# Output of a DFT surrogate for materials that may not exist (not simulated directly)

P3121 Te(10-10) on P-3m1 HfS2(0001) by ML-r²SCAN+rVV10 (remark: this method failed a lab check) -> work of separation per unit area 0.2 J/m^2
Pm-3m YB6(111) on Pnma Sb2S3(100) by ML-r²SCAN+rVV10 (remark: this method failed a lab check) -> work of separation per unit area 0.5 J/m^2
SrHg(111) on ZnV2O6(001) by ML-r²SCAN+rVV10 (remark: this method failed a lab check) -> work of separation per unit area 1.7 J/m^2
AuSn4(010) on YCrO3(001) by ML-r²SCAN+rVV10 (remark: this method failed a lab check) -> work of separation per unit area 0.9 J/m^2
SrV2O6(001) on orthorhombic perovskite BaTiO3(100) by ML-r²SCAN+rVV10 (remark: this method failed a lab check) -> work of separation per unit area 1.3 J/m^2
CaAl4O7(100) on RuSi(100) by ML-r²SCAN+rVV10 (remark: this method failed a lab check) -> work of separation per unit area 1.1 J/m^2
B(01-12) on Sr3GeO(010) by ML-r²SCAN+rVV10 (remark: this method failed a lab check) -> work of separation per unit area 2.2 J/m^2
Ru(0001) on Sr3GeO(100) by ML-r²SCAN+rVV10 (remark: this method failed a lab check) -> work of separation per unit area 1.6 J/m^2
Ca2SiO4(100) on BaSnO3(110), lattice match 2 by ML-r²SCAN+rVV10 (remark: this method failed a lab check) -> work of separation per unit area 1.2 J/m^2
BaAgSb(10-10) on BaAg5(10-10) by ML-r²SCAN+rVV10 (remark: this method failed a lab check) -> work of separation per unit area 1.2 J/m^2
cubic La(100) on SrPtO3(100) [Amm2] by ML-r²SCAN+rVV10 (remark: this method failed a lab check) -> work of separation per unit area 6.0 J/m^2
Ga(001) on BaTe(100) by ML-r²SCAN+rVV10 (remark: this method failed a lab check) -> work of separation per unit area 0.6 J/m^2
I41/amd HfSiO4(100) on Imma MgB7(001) by ML-r²SCAN+rVV10 (remark: this method failed a lab check) -> work of separation per unit area 1.7 J/m^2
P6/mmm MgB2(0001) on P63/mmc NbSe2(0001) by ML-r²SCAN+rVV10 (remark: this method failed a lab check) -> work of separation per unit area 1.9 J/m^2
NaInS2(10-14) on CaTiSiO5(100) by ML-r²SCAN+rVV10 (remark: this method failed a lab check) -> work of separation per unit area 0.7 J/m^2
cubic La(100) on CuCrO2(11-20) by ML-r²SCAN+rVV10 (remark: this method failed a lab check) -> work of separation per unit area 2.5 J/m^2
CdCN2(01-12) on BaSnO3(110), lattice match 3 by ML-r²SCAN+rVV10 (remark: this method failed a lab check) -> work of separation per unit area 1.1 J/m^2
Pt5Se4(10-2) on 6H SiC(10-10) by ML-r²SCAN+rVV10 (remark: this method failed a lab check) -> work of separation per unit area 2.3 J/m^2
YAg(110) on Fe3Al2Si3(001) by ML-r²SCAN+rVV10 (remark: this method failed a lab check) -> work of separation per unit area 3.1 J/m^2
TaSi2(0001) on TiSi(210) by ML-r²SCAN+rVV10 (remark: this method failed a lab check) -> work of separation per unit area 3.6 J/m^2
PtSe2(0001) on SrTiO3(110) by ML-r²SCAN+rVV10 (remark: this method failed a lab check) -> work of separation per unit area 0.3 J/m^2
monoclinic MoO2(100) on CoSi2(111) by ML-r²SCAN+rVV10 (remark: this method failed a lab check) -> work of separation per unit area 1.9 J/m^2
Fm-3m Au(111) on C2/c Bi2Se3O10(100) by ML-r²SCAN+rVV10 (remark: this method failed a lab check) -> work of separation per unit area 0.4 J/m^2
Sn(100) on CdF2(110) by ML-r²SCAN+rVV10 (remark: this method failed a lab check) -> work of separation per unit area 0.7 J/m^2